Properties predicted by machine learning for materials that may not exist (not first-principles results)

Sm2TiO5 in P21/c by ML-DFT (r2SCAN) → conduction-band effective mass 4 m0
Cu5Al3Sc3CsSe6S6 in P-1 by ML-DFT (r2SCAN) → conduction-band effective mass 1.6 m0
K3Mn4TlCl9F3 in P21 by ML-r2SCAN+U → conduction-band effective mass 5 m0
Tl3LiRb2Cl6 in C2/m by ML-r2SCAN+rVV10 → conduction-band effective mass 0.6 m0
AuFr in Pm-3m by ML-DFT (r2SCAN) → conduction-band effective mass 0.26 m0
NaNiSbS4 in I4/mcm by ML-DFT (r2SCAN) → conduction-band effective mass 0.7 m0
HgBaS2 in I4/mcm by ML-r2SCAN+rVV10 → conduction-band effective mass 0.4 m0
InNO4 in C2221 by ML-DFT (r2SCAN) → conduction-band effective mass 0.7 m0
DyLiSi2O6 in C2/c by ML-r2SCAN+U → conduction-band effective mass 0.5 m0
NiCa2N2 in I4/mmm by ML-DFT (r2SCAN) → conduction-band effective mass 4 m0
K2HfMo3Se6S2 in P-6m2 by ML-r2SCAN+rVV10 → conduction-band effective mass 0.8 m0
Sr3SeO4Br2 in Amm2 by ML-DFT (r2SCAN) → conduction-band effective mass 1.4 m0
Rb2LiCrBr6 in P-3m1 by ML-r2SCAN+U+rVV10 → conduction-band effective mass 3 m0
Sn2(PO4)F in P-1 by ML-DFT (r2SCAN) → conduction-band effective mass 0.8 m0
Cr4AsP3O16 in Pm by ML-r2SCAN+U → conduction-band effective mass 4 m0
YRa2SbO6 in Fm-3m by ML-DFT (r2SCAN) → conduction-band effective mass 0.4 m0
NiCoAl4S8 in Cc by ML-r2SCAN+rVV10 → conduction-band effective mass 7 m0
Hg5Li12O17 in P-1 by ML-r2SCAN+U → conduction-band effective mass 2.1 m0
Th2Rb2S5 in Cmce by ML-r2SCAN+rVV10 → conduction-band effective mass 1.0 m0
GdHTe in P-6m2 by ML-DFT (r2SCAN) → conduction-band effective mass 0.7 m0
CrLaN3 in P21/c by ML-DFT (r2SCAN) → conduction-band effective mass 2.3 m0
VSrTeO6 in P-31c by ML-DFT (r2SCAN) → conduction-band effective mass 12 m0
barium iodate (Ba(IO3)2) in Fdd2 by ML-HSE06 with spin-orbit coupling where it matters, over all directions → conduction-band effective mass 1.7 m0
WNiCa2Se6 in P1 by ML-r2SCAN+U → conduction-band effective mass 1.5 m0